A fitted model's guesses for materials that may not exist (not calculations):

## BeBiO(BO3) (Pnma), neutral Bi vacancy, Bi-rich
ML-DFT (r2SCAN) results
defect formation energy: 6.68 eV

## TaRuRa2O6 (Fm-3m, cubic), neutral O vacancy (V_O), μ_O at the O-rich limit
ML-DFT (r2SCAN) results
defect formation energy: 5.00 eV

## Al3IrSc4 (Pmmm, orthorhombic), neutral Al vacancy (V_Al), μ_Al at the Al-rich limit
ML-DFT (r2SCAN) results
defect formation energy: 1.68 eV

## F (P63/mmc), neutral F vacancy, F-rich
ML-r²SCAN+rVV10 results
defect formation energy: 1.66 eV

## LaCu6O8 (Fm-3m, cubic), neutral O vacancy (V_O), μ_O at the O-rich limit
ML-DFT (r2SCAN) results
defect formation energy: 2.30 eV

## Rh2CaSe4 (Pnma, orthorhombic), neutral Rh vacancy (V_Rh), μ_Rh at the Rh-rich limit
ML-DFT (r2SCAN) results
defect formation energy: 2.36 eV

## Bi4ZnMgSr2 (I-4m2, tetragonal), neutral Mg vacancy (V_Mg), μ_Mg at the Mg-rich limit
ML-r²SCAN+rVV10 results
defect formation energy: 1.33 eV

## Ce8O7Br8 (P-4m2, tetragonal), neutral Ce vacancy (V_Ce), μ_Ce at the Ce-rich limit
ML-r²SCAN+rVV10 results
defect formation energy: 4.03 eV

## Cu7Er4Ge6 (Im-3m, cubic), neutral Er vacancy (V_Er), μ_Er at the Er-rich limit
ML-DFT (r2SCAN) results
defect formation energy: 3.49 eV

## Al7Au3Dy (R-3c, rhombohedral), neutral Au vacancy (V_Au), μ_Au at the Au-rich limit
ML-DFT (r2SCAN) results
defect formation energy: 3.01 eV

## AuSr2As (Cmcm, orthorhombic), neutral Au vacancy (V_Au), μ_Au at the Au-rich limit
ML-r²SCAN+rVV10 results
defect formation energy: 0.98 eV

## Pt2NiGe3 (C2/m, monoclinic), neutral Ge vacancy (V_Ge), μ_Ge at the Ge-rich limit
ML-DFT (r2SCAN) results
defect formation energy: 1.25 eV

## ZnSrSi3O8 (P-1, triclinic), neutral Sr vacancy (V_Sr), μ_Sr at the Sr-rich limit
ML-DFT (r2SCAN) results
defect formation energy: 11.66 eV

## Cr3Ir (Pm-3n), neutral Cr vacancy, Cr-rich
ML-DFT (r2SCAN) results
defect formation energy: 1.98 eV

## Pt4SrP6 (C2/c, monoclinic), neutral P vacancy (V_P), μ_P at the P-rich limit
ML-DFT (r2SCAN) results
defect formation energy: 3.66 eV

## CsSrC2O6 (C2/c, monoclinic), neutral O vacancy (V_O), μ_O at the O-rich limit
ML-DFT (r2SCAN) results
defect formation energy: 0.31 eV

## Cu2BaSiS4 (I222, orthorhombic), neutral Ba vacancy (V_Ba), μ_Ba at the Ba-rich limit
ML-DFT (r2SCAN) results
defect formation energy: 5.35 eV

## Sc4Ba3S9 (R-3m, rhombohedral), neutral S vacancy (V_S), μ_S at the S-rich limit
ML-DFT (r2SCAN) results
defect formation energy: 3.84 eV

## PdN2Se (Cmcm, orthorhombic), neutral N vacancy (V_N), μ_N at the N-rich limit
ML-DFT (r2SCAN) results
defect formation energy: 1.33 eV

## ScReFe2 (F-43m, cubic), neutral Fe vacancy (V_Fe), μ_Fe at the Fe-rich limit
ML-DFT (r2SCAN) results
defect formation energy: 0.96 eV

## CsAsIF3 (C2/m, monoclinic), neutral I vacancy (V_I), μ_I at the I-rich limit
ML-DFT (r2SCAN) results
defect formation energy: 2.46 eV

## In4Ga2O9 (C2/m, monoclinic), neutral O vacancy (V_O), μ_O at the O-rich limit
ML-hybrid DFT (HSE06) results
defect formation energy: 3.89 eV

## VScB4 (P6/mmm, hexagonal), neutral Sc vacancy (Vac_Sc), μ_Sc at the Sc-rich limit
ML-DFT (r2SCAN) results
defect formation energy: 4.41 eV

## Gd3YO6 (P2_1/m, monoclinic), neutral Y vacancy (V_Y), μ_Y at the Y-rich limit
ML-DFT (r2SCAN) results
defect formation energy: 12.75 eV